Surrogate-model predictions

wurtzite GaN in P63mc, Y on Ga's site next to interstitial H by ML-HSE06 → binding energy (positive if they attract) (Y_Ga(0) + H_i(-1) → Y_Ga–H_i(-1)) 0.55 eV
beta-silicon nitride in P6_3/m, #176, Nb-for-Si substitution next to a vacancy on the N sublattice by ML-predicted HSE06 → binding energy (positive if they attract) (Fermi level at mid-gap) 3.23 eV
alpha-quartz silica in P3_221, #154, Sn-for-Si substitution next to a Te-for-O substitution by ML-predicted HSE06 → binding energy (positive if they attract) (Sn_Si(-1) + Te_O(-1) → Sn_Si–Te_O(-2)) 0.96 eV
α-Al2O3 in R-3c, Sr on Al's site next to interstitial Cl by surrogate HSE06 → binding energy (positive if they attract) (Fermi level at the conduction band's bottom) 0.34 eV
zinc-blende CdTe in F-43m, Ca on Cd's site next to interstitial Mn by ML-estimated HSE06 → binding energy (positive if they attract) (Ca_Cd(0) + Mn_i(+2) → Ca_Cd–Mn_i(+2)) 0.17 eV
c-silicon, substitutional Ag next to a Na interstitial defect by estimated HSE06 → binding energy (positive if they attract) (between neutral defects) 1.14 eV
monoclinic zirconium dioxide in P2_1/c, #14, Be-for-Zr substitution next to a H interstitial defect by estimated HSE06 → binding energy (positive if they attract) (Be_Zr(+1) + H_i(+1) → Be_Zr–H_i(+2)) 0.62 eV
4H-silicon carbide, Al-for-Si substitution next to a Be interstitial defect by ML-estimated HSE06 → binding energy (positive if they attract) (Al_Si(-1) + Be_i(+2) → Al_Si–Be_i(+1)) 1.57 eV
bixbyite indium(III) oxide in Ia-3, #206, C-for-O substitution next to a Fe-for-In substitution by ML-estimated HSE06 → binding energy (positive if they attract) (between neutral defects) 2.06 eV
bromellite (beryllium oxide), Na-for-Be substitution next to a Ni interstitial defect by estimated HSE06 → binding energy (positive if they attract) (Na_Be(-1) + Ni_i(+1) → Na_Be–Ni_i(0)) 1.14 eV
β-gallium(III) oxide in C2/m, #12, C-for-O substitution next to a P-for-Ga substitution by ML-HSE06 → binding energy (positive if they attract) (C_O(+4) + P_Ga(+2) → C_O–P_Ga(+6)) -1.39 eV
B4 zinc oxide, In-for-Zn substitution next to a Se-for-O substitution by ML-HSE06 → binding energy (positive if they attract) (Fermi level at the conduction band's bottom) -0.08 eV
ordered Hf0.5Zr0.5O2 in Pc, #7, Ge-for-Zr substitution next to a Zn-for-Zr substitution, chemically ordered alloy by ML-estimated HSE06 → binding energy (positive if they attract) (between neutral defects) 0.65 eV
magnesium oxide in Fm-3m, #225, C-for-O substitution next to a H interstitial defect by ML-predicted HSE06 → binding energy (positive if they attract) (C_O(-2) + H_i(+1) → C_O–H_i(-1)) 3.84 eV
hexagonal lanthana in P-3m1, #164, Ge-for-La substitution next to a Na interstitial defect by surrogate HSE06 → binding energy (positive if they attract) (between neutral defects) 2.93 eV
monoclinic hafnia in P2_1/c, #14, Ba-for-Hf substitution next to a Cu-for-Hf substitution by surrogate HSE06 → binding energy (positive if they attract) (Ba_Hf(-2) + Cu_Hf(-2) → Ba_Hf–Cu_Hf(-4)) 0.13 eV
InGaZnO4 in P2/m, Sc on Zn's site next to W on Zn's site, an ordered alloy by ML-predicted HSE06 → binding energy (positive if they attract) (Fermi level at the conduction band's bottom) -0.11 eV
zinc-blende gallium arsenide in F-43m, #216, In-for-Ga substitution next to a K interstitial defect by estimated HSE06 → binding energy (positive if they attract) (between neutral defects) 0.05 eV
anatase titanium dioxide, vacancy on the Ti sublattice next to a Co interstitial defect by ML-predicted HSE06 → binding energy (positive if they attract) (v_Ti(-4) + Co_i(+2) → v_Ti–Co_i(-2)) 1.89 eV
zinc-blende ZnS, B-for-Zn substitution next to a Zr-for-Zn substitution by estimated HSE06 → binding energy (positive if they attract) (B_Zn(+1) + Zr_Zn(+2) → B_Zn–Zr_Zn(+3)) -0.53 eV
2H-tungsten disulfide in P6_3/mmc, #194, Hf-for-W substitution next to a Hf-for-W substitution by ML-estimated HSE06 → binding energy (positive if they attract) (Hf_W(-2) + Hf_W(-1) → Hf_W–Hf_W(-3)) -0.7 eV
wurtzite aluminum nitride in P6_3mc, #186, Al antisite on the N site next to a Li interstitial defect by surrogate HSE06 → binding energy (positive if they attract) (between neutral defects) 2.8 eV
CuAu-I ordered InGaAs2 in P-4m2, Cd on Ga's site next to P on As's site, an ordered alloy by ML-HSE06 → binding energy (positive if they attract) (Cd_Ga(-1) + P_As(0) → Cd_Ga–P_As(-1)) 0.08 eV
c-boron nitride, C-for-B substitution next to a Cl interstitial defect by ML-HSE06 → binding energy (positive if they attract) (Fermi level at the conduction band's bottom) 1.63 eV
cubic boron arsenide, Na-for-B substitution next to a S-for-As substitution by estimated HSE06 → binding energy (positive if they attract) (Fermi level at mid-gap) 2.08 eV
rutile SnO2 in P42/mnm, Zn on Sn's site next to interstitial K by ML-estimated HSE06 → binding energy (positive if they attract) (between neutral defects) 2.88 eV